Crystal	Symmetry	Method	Result
Mg₃B₂N₄	P4₂/n	ML-r2SCAN	estimated direct-gap volume deformation potential aV -3.24 eV
Pt₇HfGe₂	I4/mmm	ML-r2SCAN	average volume per atom 16.4 Å^3/atom
La3CuIn5	P-62m	ML-r2SCAN	Debye temperature θD 228 K
Mg₁₁Na₂Te₁₂	P3̄m1	ML-r2SCAN+rVV10	ρ_calc 4.26 g/cm3